Learned estimates of DFT results (not calculations).

Q: What does ML-DFT (r2SCAN) give for InZn2Ba3 (P4/mmm)?
A: The wavelength of the reflectance dip is 693 nm.

Task: estimate the ML-DFT (r2SCAN) result for Na3Au2IrZrHf2 (Amm2).
Answer: wavelength of the reflectance dip 445 nm

Q: What does ML-DFT (r2SCAN) give for Ti3Cu3NiB9Ru12 (Pm)?
A: The wavelength of the reflectance dip is 532 nm.

Task: estimate the ML-DFT (r2SCAN) result for Ir2Sn5 (C2/c).
Answer: wavelength of the reflectance dip 572 nm

Task: estimate the ML-DFT (r2SCAN) result for InZnZr2 (P4/mmm).
Answer: wavelength of the reflectance dip 534 nm

Q: What does ML-DFT (r2SCAN) give for Al2Ga2Mg3 (Immm)?
A: The wavelength of the reflectance dip is 645 nm.

Task: estimate the ML-DFT (r2SCAN) result for AuMg2Sn2 (P4/nmm).
Answer: wavelength of the reflectance dip 543 nm

Q: What does ML-DFT (r2SCAN) give for La8In4Si2AgSn3 (R3m)?
A: The wavelength of the reflectance dip is 558 nm.

Task: estimate the ML-DFT (r2SCAN) result for Zn2NdLi (Pnma).
Answer: wavelength of the reflectance dip 474 nm

Task: estimate the ML-DFT (r2SCAN) result for Zn2RhSc4Ge (R-3m).
Answer: wavelength of the reflectance dip 473 nm

Q: What does ML-DFT (r2SCAN) give for BaSr3Ca8 (Cm)?
A: The wavelength of the reflectance dip is 490 nm.

Q: What does ML-DFT (r2SCAN) give for Pd2Ag3Zn3Al14Sc2 (R-3m)?
A: The wavelength of the reflectance dip is 565 nm.

Task: estimate the ML-DFT (r2SCAN) result for IrRuMnGe (F-43m).
Answer: wavelength of the reflectance dip 568 nm

Task: estimate the ML-DFT (r2SCAN) result for CaNiGa3 (Pnma).
Answer: wavelength of the reflectance dip 502 nm

Q: What does ML-DFT (r2SCAN) give for GaZr4C3 (P63/mmc)?
A: The wavelength of the reflectance dip is 483 nm.

Task: estimate the ML-r²SCAN+rVV10 result for Pd3La4Sb8 (P-4m2).
Answer: wavelength of the reflectance dip 496 nm

Task: estimate the ML-DFT (r2SCAN) result for Sn6IrCa2 (Cmmm).
Answer: wavelength of the reflectance dip 453 nm

Q: What does ML-DFT (r2SCAN) give for Zn2Pd4Y3 (C2/m)?
A: The wavelength of the reflectance dip is 443 nm.

Q: What does ML-DFT (r2SCAN) give for CuIr4La2Si3 (P-4m2)?
A: The wavelength of the reflectance dip is 535 nm.

Q: What does ML-DFT (r2SCAN) give for Ag4Te2AsP (I4cm)?
A: The wavelength of the reflectance dip is 509 nm.

Q: What does ML-DFT (r2SCAN) give for MgAgBa2 (Amm2)?
A: The wavelength of the reflectance dip is 432 nm.

Q: What does ML-DFT (r2SCAN) give for SnZn3Au4Y2 (P-4m2)?
A: The wavelength of the reflectance dip is 423 nm.

Task: estimate the ML-DFT (r2SCAN) result for GaSi5 (Cmce).
Answer: wavelength of the reflectance dip 587 nm

Q: What does ML-DFT (r2SCAN) give for Pt4In9Eu2La15Sr2 (Pmmm)?
A: The wavelength of the reflectance dip is 514 nm.